amorphous Al89B11 oxide was studied in ML-r2SCAN with HSE06's shift (remark: a learned potential made the glass; this method failed a lab check), where its predicted Tauc gap equals 5.74 eV.
A Nb substitutional on Zr (Nb_Zr) in hexagonal Zr₂N₂Se (space group P6₃/mmc, no. 194) was studied in ML-DFT-HSE06 (remark: further charges may be stable), where its (+1/0) thermodynamic transition level above the valence band edge equals 1.21 eV.
Sn (100) on TiSi₂ (010) (C49 structure) was studied in ML-r2SCAN+rVV10 (remark: this method failed a lab check), where its work of separation (WoS) equals 1.56 J/m2.
Within ML-DFT-HSE06, the (3 3 1) cubic gadolinium hafnate surface (space group Fd3̄m, no. 227) (from the bulk band edges) is found to have an ionisation energy of 6.30 eV.
Within ML-r2SCAN and r2SCAN+rVV10, hexagonal yttrium chloride (space group P6₃/mmc, no. 194) is found to have an ε_inf of 3.04.
a-Ta₀.₆₉Si₀.₂₆Al₀.₀₅Ox was studied in ML-r2SCAN+rVV10 (remark: a learned potential made the glass), where its density equals 5.96 g/cm3.
the (0 0 1) tetragonal PbHfO₄ surface (space group I4₁/a, no. 88) (from the bulk band edges) was studied in ML-DFT-r2SCAN, where its ionisation energy equals 7.51 eV.
Within ML-r2SCAN+rVV10, monoclinic C₁₀H₅Ag₂N₃O₄ (space group Cc, no. 9) is found to have an electron effective mass m* of 4.6 m_e.